Estimates for ideal, clean interfaces

At the ML-r²SCAN+rVV10 level, I4/mmm Sr4As2O(001) on Fm-3m KCl(100) shows an interface separation energy of 0.3 J m-2.
At the ML-r²SCAN+rVV10 level, V₃Sn (111) deposited on NdMg₂ (111) shows an interface separation energy of 2.9 J m-2.
At the ML-r²SCAN+rVV10 level, TiO₂ (101) [P4₂/mnm] deposited on MgCN₂ (112̄0) shows an interface separation energy of 0.9 J m-2.
At the ML-r²SCAN+rVV10 level, I41md NbAs(101) on R-3m TlSbTe2(10-14) (remark: this method failed a lab check: work of separation) shows an interface separation energy of 1.7 J m-2.
At the ML-r²SCAN+rVV10 level, Mg₂SiO₄ (100) deposited on Co₃O₄ (111) shows an interface separation energy of 1.9 J m-2.
According to ML-r²SCAN+rVV10, ScPt (110) deposited on TiAlN₂ (001) [rock salt (100)] has an interface separation energy of 2.1 J m-2.
At the ML-r²SCAN+rVV10 level, fcc Co (111) deposited on RuAl (110) shows an interface separation energy of 4.1 J m-2.
According to ML-r²SCAN+rVV10, K (100) deposited on ZrW₂ (110) has an interface separation energy of 1.1 J m-2.
According to ML-r²SCAN+rVV10, ScGe₂ (021) deposited on MgI₂ (011̄1) (remark: this method failed a lab check: work of separation) has an interface separation energy of 0.5 J m-2.
According to ML-r²SCAN+rVV10, a film of Li (110) on rutile-type TiO₂ (100) (remark: this method failed a lab check: a work of adhesion's change between two substrates) has a work of interfacial separation per unit area of 1.8 J m-2.
According to ML-r²SCAN+rVV10, GaAs (111)B deposited on CeO₂ (111) has an interface separation energy of 1 J m-2.
At the ML-r²SCAN+rVV10 level, LaCuOS (102) deposited on LaLuO₃ (100) shows an interface separation energy of 1.2 J m-2.
According to ML-r²SCAN+rVV10, Ti₅Si₃ (0001) deposited on hexagonal Si₃N₄ (0001) (remark: this method failed a lab check: work of separation) has an interface separation energy of 3.8 J m-2.
According to ML-r²SCAN+rVV10, Re (0001) deposited on CuAl₂ (110) has an interface separation energy of 4.5 J m-2.
According to ML-r²SCAN+rVV10, HfPdSn (100) deposited on AgScO₂ (011̄2) has an interface separation energy of 2 J m-2.
At the ML-r²SCAN+rVV10 level, PrMg₂ (110) deposited on Ti₅Si₃ (101̄0) shows an interface separation energy of 2.7 J m-2.
According to ML-r²SCAN+rVV10, MoB₂ (101̄4) deposited on Y₂BiO₂ (101) has an interface separation energy of 1.4 J m-2.
At the ML-r²SCAN+rVV10 level, TiSi (210) deposited on V₂MoO₈ (010) (remark: this method failed a lab check: work of separation) shows an interface separation energy of 2.1 J m-2.
According to ML-r²SCAN+rVV10, ThGe (100) deposited on TiCoSb (110) (remark: this method failed a lab check: work of separation) has an interface separation energy of 2.2 J m-2.
At the ML-r²SCAN+rVV10 level, R-3c Ni3C(01-12) on R-3c Ga2O3(10-11) (remark: this method failed a lab check: work of separation) shows an interface separation energy of 2.3 J m-2.
At the ML-r²SCAN+rVV10 level, ZnAl₂O₄ (100) deposited on CaF₂ (110) shows an interface separation energy of 1 J m-2.
According to ML-r²SCAN+rVV10, Sc₂C (0001) deposited on HfTe₂ (0001) has an interface separation energy of 1.8 J m-2.
According to ML-r²SCAN+rVV10, MoP (0001) deposited on YSb (100) has an interface separation energy of 2.7 J m-2.
At the ML-r²SCAN+rVV10 level, CaMg₂As₂ (0001) deposited on InP (111)A shows an interface separation energy of 1.1 J m-2.
At the ML-r²SCAN+rVV10 level, Al (100) deposited on Mg₂Ge (110) (remark: this method failed a lab check: work of separation) shows an interface separation energy of 1.3 J m-2.
At the ML-r²SCAN+rVV10 level, I4/mcm RbN3(112) on Fm-3m CrN(100) shows an interface separation energy of 0.8 J m-2.
According to ML-r²SCAN+rVV10, AcH₂ (110) deposited on NbRu (110) has an interface separation energy of 2.5 J m-2.
According to ML-r²SCAN+rVV10, a film of TiN (001) on YF₃ (001) (remark: this method failed a lab check: a work of adhesion's change between two substrates) has a work of interfacial separation per unit area of 1 J m-2.
At the ML-r²SCAN+rVV10 level, Sb₂Te (0001) deposited on LaFeO₃ (100) (remark: this method failed a lab check: work of separation) shows an interface separation energy of 0.4 J m-2.
At the ML-r²SCAN+rVV10 level, I4/mmm Pt2Si(100) on Fm-3m K2SnCl6(110) (remark: this method failed a lab check: work of separation) shows an interface separation energy of 0.4 J m-2.
At the ML-r²SCAN+rVV10 level, P4/mcc NbTe4(100) on Immm V3B4(001) shows an interface separation energy of 2.2 J m-2.
At the ML-r²SCAN+rVV10 level, Ti₄O₅ (001) deposited on PbS (100) (remark: this method failed a lab check: work of separation) shows an interface separation energy of 1.2 J m-2.